All values below are estimates from a machine-learned model of what the named method would give, not calculations or measurements. Some random noise has been added.

For reference, the ML-predicted r2SCAN+rVV10 separation energy per unit area (after relaxation, impurity kept on the side that minimizes the energy) for Cu(001) deposited over Cl at an areal density of 7.8 nm^-2 on TaN-ended ε-Fe2N-type Ta2N(-12-11) (remark: this method has passed no lab check, and failed one on pairs that react) is 0.5 J/m².
We consider the Pt(001)-on-Hf-ended orthorhombic perovskite-type SrHfO3(010) interface carrying Cl at a dose of 1.1e15 cm^-2 (remark: this method failed a lab check: a work of adhesion's change between two substrates), for which the ML-predicted r2SCAN+rVV10 work of separation after relaxation is 0.82 J/m2.
The ML-predicted r2SCAN+rVV10 result for the relaxed separation work (lower of the values for leaving the impurity on the film or on the substrate) of Ti(0001) bonded to Sr-ended orthorhombic perovskite-type SrHfO3(010) with 6.5e14 F atoms per square centimetre in between (remark: this method failed a lab check: a work of adhesion's change between two substrates) is 1.4 J/m².
Based on ML-predicted r2SCAN+rVV10, the work of separation (relaxed separated slabs minus the joined interface, per unit area, with the impurity on its preferred side) for a layer of Ti(0001) on a substrate of niobium monoxide-type NbO(110) with Cl at 5.3 atoms per nm² sandwiched between them (remark: this method has passed no lab check, and failed one on pairs that react) is estimated at 1.85 J/m2.
Entry for Cr(110) on HfO2(111) (baddeleyite structure) with 14.4 atoms of F per square nanometre between them (remark: this method failed a lab check: a work of adhesion's change between two substrates): ML-predicted r2SCAN+rVV10 relaxed separation energy per unit area = about 0.30 J/m2.
Result for the TiAl(101)/Ti-ended 211 MAX-type Ti2SnC(0001) boundary decorated with O at 0.40 monolayer coverage (remark: this method has passed no lab check, and failed one on pairs that react), ML-predicted r2SCAN+rVV10 level, relaxed work of adhesion: about 2.9 J/m2.
The ML-predicted r2SCAN result for the separation energy per unit area (after relaxation, impurity kept on the side that minimizes the energy) of Co(0001) on pseudobrookite-type Ta3N5(011) with C impurities at 5.3e14 cm⁻² where the two meet (remark: not checked against measurements) is 1.7 J/m².
The ML-predicted r2SCAN result for the relaxed interfacial work of separation of the Sn(100)/Mo5Si3(101) (W5Si3 structure) interface with a sheet density of 6.7e14 H atoms per cm² (remark: not checked against measurements) is 1.0 J/m2.
Evaluating the relaxed separation energy per unit area for the interface between Cu(001) and SiO2(101) (α-cristobalite structure) containing 0.85 ML of B (remark: this method failed a lab check: a work of adhesion's change between two substrates) with ML-predicted r2SCAN+rVV10 gives 0.5 J/m2.
Entry for Zn(0001) on V-ended A15-type V3Si(111) with B at a dose of 1.3e15 cm^-2 where the two meet (remark: this method has passed no lab check, and failed one on pairs that react): ML-predicted r2SCAN+rVV10 relaxed separation work = 2.0 J/m².
Modelling Sn(100) on lithiophosphate-type Li3PO4(110) with an amount of F equivalent to 1 ML where the two meet (remark: not checked against measurements) with ML-predicted r2SCAN, one finds that the relaxed work of adhesion is 0.5 J/m2.
The interfacial work of separation that ML-predicted r2SCAN+rVV10 assigns to W(110) in contact with TiN(110) (rock salt structure) across an interface containing F at a coverage of 0.27 ML (remark: this method has passed no lab check, and failed one on pairs that react) is 1.2 J/m2.
Applied to Pd(001) on ZnO(10-10) (wurtzite structure) with 6.0e14 N atoms per square centimetre between them (remark: not checked against measurements), ML-predicted r2SCAN gives the work of separation (relaxed separated slabs minus the joined interface, per unit area, with the impurity on its preferred side) as about 0.6 J/m².
Method: ML-predicted r2SCAN; property: relaxed interfacial work of separation; structure: the Cu(111)/NiSi(011) (MnP structure) interface with Cl impurities at 6.0e14 cm⁻² (remark: not checked against measurements); value: about 0.1 J/m².
The ML-predicted r2SCAN+rVV10 prediction for the relaxed separation energy per unit area of Ni(111)/TaN-ended TaN(11-21) (ε-TaN structure) with F at 3.8 atoms per nm² between film and substrate (remark: this method has passed no lab check, and failed one on pairs that react) is 1.7 J/m².
